Estimates, from a fitted model

Columns: ML-estimated thermal conductivity [W/m·K]; ML-estimated fusion temperature [K]
Lu2 O12 S3 = 3.60 1200
Ir1 Ru1 Sb1 = 9.2 1700
Ho2Ti0.6Sn1.4O7 = 1.71 2100
Cr0.7Ru0.3 = 10.3 1800
Bi4 Hf3 Ni3 = 2.33 1500
K2Ag2GeO4 = 1.08 1100
N2 O6 Zn1 = 1.96 560
O1 P1 Pr1 Se2 = 1.42 1200
GeGaRh = 9.2 1200
La3 O12 Sb5 = 1.82 1400
BMoN3 = 21.4 1300
Ni0.8Mn0.2C0.91 = 13.8 1300
Cr8 Mn3 S12 Se3 = 2.95 1600
Ag2 Se4 Sn1 Sr1 = 0.494 1100
Er2 Lu2 O21 Si6 Tm2 = 4.02 2100
Rb2 Sb2 Se7 = 0.70 730
Ti4CrPb2 = 2.13 1400
Ag12 S13 Sb4 = 0.322 770
Si1 Te4 Zr4 = 2.49 1900
cubic perovskite caesium magnesium fluoride = 3.01 1200
YNi0.9Pd0.1Si = 11.7 1700
Cd2 Fe1 Ga2 Hg1 S7 = 1.04 1200
CdZn2Sb2 = 2.11 840
ordered Be2Sn0.75Si0.25 = 21.5 1300